Task: estimate the ML-r²SCAN+rVV10 shifted to the HSE06 gap result for monoclinic Cu2Na2US6 (C2/m, No. 12).
Answer: refractive index at long wavelengths 2.72